Machine-learning estimates, not calculations

Q: What does surrogate DFT-r2SCAN give for migration of the Pt_Ti–V_Ti pair in rock-salt TiC [Fm3̄m, no. 225]?
A: The migration barrier is 5.11 eV.

Q: What does ML-predicted DFT-r2SCAN give for migration of the Fe_Mg–V_Mg pair in MgO (q=-1)?
A: The migration barrier is 2.25 eV.

Q: What does ML-predicted DFT-r2SCAN give for migration of the bromine interstitial in anatase TiO₂ [I4₁/amd, no. 141] (q=+3)?
A: The migration barrier is 1.36 eV.

Q: What does ML-estimated DFT-HSE06 give for migration of the Al_In–V_In pair in InP (q=-3)?
A: The migration barrier is 2.31 eV.

Task: estimate the ML-DFT-r2SCAN result for migration of the tin interstitial in fluorite-type CaF₂ [Fm3̄m, no. 225] (q=+4).
Answer: migration barrier 2.49 eV

Q: What does ML-DFT-r2SCAN give for Cr migration by the interstitial mechanism in ZnTe [F-43m] (zinc-blende, charge +1)?
A: The migration barrier is 0.57 eV.

Task: estimate the ML-predicted DFT-r2SCAN result for migration of the vanadium interstitial in α-quartz GeO₂ [P3₁21, no. 152] (q=0).
Answer: migration barrier 0.69 eV

Q: What does estimated DFT-r2SCAN give for migration of the H_Ge–V_Ge pair in Ge (q=-2)?
A: The migration barrier is 1.46 eV.

Q: What does estimated DFT-HSE06 give for migration of the niobium interstitial in bixbyite Sc₂O₃ [Ia3̄, no. 206] (q=+5)?
A: The migration barrier is 2.41 eV.

Task: estimate the ML-predicted DFT-r2SCAN result for migration of the Hf_Al–V_Al pair in AlN (q=-2).
Answer: migration barrier 2.65 eV

Task: estimate the estimated DFT-r2SCAN result for migration of the antimony interstitial in orthorhombic YF₃ [Pnma, no. 62] (q=+5).
Answer: migration barrier 2.46 eV

Task: estimate the ML-predicted DFT-r2SCAN result for migration of the Te_N–V_N pair in WC-type TaN [P6̄m2, no. 187].
Answer: migration barrier 5.61 eV

Q: What does ML-predicted DFT-HSE06 give for migration of the nickel interstitial in diamond-cubic C [Fd3̄m, no. 227] (q=+2)?
A: The migration barrier is 1.18 eV.

Task: estimate the ML-predicted DFT-r2SCAN result for migration of the P_O–V_O pair in monoclinic HfO₂ [P2₁/c, no. 14] (q=+1).
Answer: migration barrier 2.59 eV

Task: estimate the estimated DFT-HSE06 result for migration of the bromine interstitial in hexagonal La₂O₃ [P3̄m1, no. 164] (q=-1).
Answer: migration barrier 0.93 eV

Q: What does ML-DFT-r2SCAN give for Al migration by the interstitial mechanism in SrTiO3 [I4/mcm] (tetragonal, charge +3)?
A: The migration barrier is 0.82 eV.